{"compound": "graphite/monolayer WSSe (S side down) contact", "method": "ML-r2SCAN+rVV10 with HSE06 band edges", "remark": "this method failed a lab check", "electron barrier [eV]": 0.5}
{"compound": "IrTe2/monolayer WSi2N4 contact", "method": "ML-r2SCAN+rVV10 with HSE06 band edges", "remark": "this method failed a lab check", "electron barrier [eV]": 2.0}
{"compound": "Co(0001)/monolayer GaTe contact", "method": "ML-r2SCAN+rVV10 with HSE06 band edges", "remark": "this method failed a lab check", "electron barrier [eV]": 0.6}
{"compound": "VN(100)/monolayer BiOCl contact", "method": "ML-r2SCAN+rVV10 with HSE06 band edges", "remark": "this method failed a lab check", "electron barrier [eV]": -0.4}
{"compound": "MoSi2(110)/monolayer phosphorene contact", "method": "ML-r2SCAN+rVV10 with HSE06 band edges", "remark": "this method failed a lab check", "electron barrier [eV]": 0.5}
{"compound": "Re(10-10)/monolayer SnS contact", "method": "ML-r2SCAN+rVV10 with HSE06 band edges", "remark": "this method failed a lab check", "electron barrier [eV]": 0.6}
{"compound": "IrO2(110)/monolayer ZrS3 contact", "method": "ML-r2SCAN+rVV10 with HSE06 band edges", "remark": "this method failed a lab check", "electron barrier [eV]": 0.8}
{"compound": "Ir(111)/monolayer PtS2 contact", "method": "ML-r2SCAN+rVV10 with HSE06 band edges", "remark": "this method failed a lab check", "electron barrier [eV]": 1.3}
{"compound": "WSi2(110)/monolayer ZrNCl contact", "method": "ML-r2SCAN+rVV10 with HSE06 band edges", "remark": "this method failed a lab check", "electron barrier [eV]": 0.1}
{"compound": "Nb2CS2/monolayer MoSe2 contact", "method": "ML-r2SCAN+rVV10 with HSE06 band edges", "remark": "this method failed a lab check", "electron barrier [eV]": 1.6}
{"compound": "Zn(0001)/monolayer TiS3 contact", "method": "ML-r2SCAN+rVV10 with HSE06 band edges", "remark": "this method failed a lab check", "electron barrier [eV]": 0.2}
{"compound": "PdTe2/monolayer ZrS3 contact", "method": "ML-r2SCAN+rVV10 with HSE06 band edges", "remark": "this method failed a lab check", "electron barrier [eV]": 0.2}